# Surrogate-model predictions for known or invented materials

With ML-DFT-r2SCAN, we obtain for tetragonal Zn$_{2}$AuMn$_{2}$PtRh$_{2}$ (P$\bar{4}$m2, tetragonal) a lowest plasmon energy ħω_pl of 15 eV.
With ML-DFT-r2SCAN, we obtain for rhombohedral AgCuAlZr$_{4}$Se$_{10}$ (R3m, rhombohedral) a ρ$_{0λ}$ product of 58 ×10⁻¹⁶ Ω m².